InGaAs (43.75% In)/Al<sub>0.5625</sub>Ga<sub>0.4375</sub>As<sub>0.0625</sub>P<sub>0.9375</sub> heterostructure (substrate: GaAs(001)) / ML-HSE06 with spin–orbit coupling / predicted energy gap of In<sub>0.4375</sub>Ga<sub>0.5625</sub>As: 0.8 eV
silicon/InAlAs (12.5% In) heterostructure (substrate: Ge(001)) / ML-HSE06 with spin–orbit coupling / predicted energy gap of Si: 0.6 eV
ZnS0.3125Se0.6875/Si0.78125Ge0.125Sn0.09375 on GaAs(001) / ML-HSE06 with spin–orbit coupling / predicted energy gap of ZnS<sub>0.3125</sub>Se<sub>0.6875</sub>: 2.4 eV
InAs0.125P0.875/In0.4375Al0.5625As0.4375P0.5625 on GaSb(001) / ML-HSE06 with spin–orbit coupling / predicted energy gap of InAs<sub>0.125</sub>P<sub>0.875</sub>: 0.8 eV
InAsP (56.25% P)/indium phosphide heterostructure (substrate: InAs(001)) / ML-HSE06 with spin–orbit coupling / predicted energy gap of InAs<sub>0.4375</sub>P<sub>0.5625</sub>: 0.7 eV
ZnCdSe (93.75% Zn)/InAlAs (75% In) heterostructure (substrate: GaAs(110)) / ML-HSE06 with spin–orbit coupling / predicted energy gap of Zn<sub>0.9375</sub>Cd<sub>0.0625</sub>Se: 2.3 eV
Ge0.875Sn0.125/In0.1875Ga0.8125As on MgS0.45Se0.55(001) / ML-HSE06 with spin–orbit coupling / predicted energy gap of Ge<sub>0.875</sub>Sn<sub>0.125</sub>: 0.24 eV
In<sub>0.1875</sub>Ga<sub>0.8125</sub>As<sub>0.6875</sub>Sb<sub>0.3125</sub>/InAlSb (25% In) heterostructure (substrate: InP(001)) / ML-HSE06 with spin–orbit coupling / predicted energy gap of In<sub>0.1875</sub>Ga<sub>0.8125</sub>As<sub>0.6875</sub>Sb<sub>0.3125</sub>: 0.54 eV
HgCdTe (50% Hg)/InAlSb (43.75% In) heterostructure (substrate: InSb(110)) / ML-HSE06 with spin–orbit coupling / predicted energy gap of Hg<sub>0.5</sub>Cd<sub>0.5</sub>Te: 0.29 eV
Al0.0625Ga0.9375As0.5625Sb0.4375/Zn0.4375Mg0.5625Se on InP(001) / ML-HSE06 with spin–orbit coupling / predicted energy gap of Al<sub>0.0625</sub>Ga<sub>0.9375</sub>As<sub>0.5625</sub>Sb<sub>0.4375</sub>: 0.8 eV
In0.0625Al0.25Ga0.6875N/Al0.875Ga0.125N on In0.0625Ga0.9375N(0001) / ML-HSE06 with spin–orbit coupling / predicted energy gap of In<sub>0.0625</sub>Al<sub>0.25</sub>Ga<sub>0.6875</sub>N: 3.4 eV
Si<sub>0.8125</sub>Ge<sub>0.125</sub>Sn<sub>0.0625</sub>/Al<sub>0.8125</sub>Ga<sub>0.1875</sub>As<sub>0.875</sub>P<sub>0.125</sub> heterostructure (substrate: Si(001)) / ML-HSE06 with spin–orbit coupling / predicted energy gap of Si<sub>0.8125</sub>Ge<sub>0.125</sub>Sn<sub>0.0625</sub>: 0.8 eV
Zn0.5625Mg0.4375Se/In0.0625Al0.25Ga0.6875As0.5P0.5 on In0.625Ga0.375P(001) / ML-HSE06 with spin–orbit coupling / predicted energy gap of Zn<sub>0.5625</sub>Mg<sub>0.4375</sub>Se: 2.7 eV
InGaAs (50% In)/AlAsSb (25% Sb) heterostructure (substrate: InP(001)) / ML-HSE06 with spin–orbit coupling / predicted energy gap of In<sub>0.5</sub>Ga<sub>0.5</sub>As: 0.6 eV
In0.1875Ga0.8125As0.0625P0.9375/Ga0.375Al0.625P on GaAs(110) / ML-HSE06 with spin–orbit coupling / predicted energy gap of In<sub>0.1875</sub>Ga<sub>0.8125</sub>As<sub>0.0625</sub>P<sub>0.9375</sub>: 1.9 eV
AlAsSb (37.5% Sb)/Hg<sub>0.3125</sub>Cd<sub>0.1875</sub>Mg<sub>0.5</sub>S<sub>0.3125</sub>Se<sub>0.6875</sub> heterostructure (substrate: In<sub>0.25</sub>Ga<sub>0.75</sub>Sb(001)) / ML-HSE06 with spin–orbit coupling / predicted energy gap of AlAs<sub>0.625</sub>Sb<sub>0.375</sub>: 0.9 eV
Zn<sub>0.0625</sub>Cd<sub>0.5625</sub>Mg<sub>0.375</sub>Te/magnesium telluride heterostructure (substrate: CdTe(001)) / ML-HSE06 with spin–orbit coupling / predicted energy gap of Zn<sub>0.0625</sub>Cd<sub>0.5625</sub>Mg<sub>0.375</sub>Te: 1.9 eV
In<sub>0.25</sub>Al<sub>0.625</sub>Ga<sub>0.125</sub>As<sub>0.25</sub>P<sub>0.75</sub>/Al<sub>0.1875</sub>Ga<sub>0.8125</sub>As<sub>0.875</sub>P<sub>0.125</sub> heterostructure (substrate: In<sub>0.5</sub>Al<sub>0.5</sub>As(001)) / ML-HSE06 with spin–orbit coupling / predicted energy gap of In<sub>0.25</sub>Al<sub>0.625</sub>Ga<sub>0.125</sub>As<sub>0.25</sub>P<sub>0.75</sub>: 1.6 eV
AlGaP (25% Al)/Al<sub>0.125</sub>Ga<sub>0.875</sub>As<sub>0.625</sub>P<sub>0.375</sub> heterostructure (substrate: GaAs(001)) / ML-HSE06 with spin–orbit coupling / predicted energy gap of Al<sub>0.25</sub>Ga<sub>0.75</sub>P: 1.7 eV
Al0.5625Ga0.4375Sb/Al0.25Ga0.75As0.0625Sb0.9375 on GaSb(001) / ML-HSE06 with spin–orbit coupling / predicted energy gap of Al<sub>0.5625</sub>Ga<sub>0.4375</sub>Sb: 1.2 eV
GaAsP (18.75% P)/GaAsP (31.25% P) heterostructure (substrate: GaAs(001)) / ML-HSE06 with spin–orbit coupling / predicted energy gap of GaAs<sub>0.8125</sub>P<sub>0.1875</sub>: 1.5 eV
AlGaAs (75% Al)/Al<sub>0.6875</sub>Ga<sub>0.3125</sub>As<sub>0.5</sub>Sb<sub>0.5</sub> heterostructure (substrate: GaAs(110)) / ML-HSE06 with spin–orbit coupling / predicted energy gap of Al<sub>0.75</sub>Ga<sub>0.25</sub>As: 1.9 eV
AlAsSb (37.5% Sb)/InAlAs (56.25% In) heterostructure (substrate: InAs(001)) / ML-HSE06 with spin–orbit coupling / predicted energy gap of AlAs<sub>0.625</sub>Sb<sub>0.375</sub>: 1.2 eV
In<sub>0.6875</sub>Ga<sub>0.3125</sub>As<sub>0.6875</sub>Sb<sub>0.3125</sub>/SiGe (68.75% Ge) heterostructure (substrate: AlP(001)) / ML-HSE06 with spin–orbit coupling / predicted energy gap of In<sub>0.6875</sub>Ga<sub>0.3125</sub>As<sub>0.6875</sub>Sb<sub>0.3125</sub>: 0.18 eV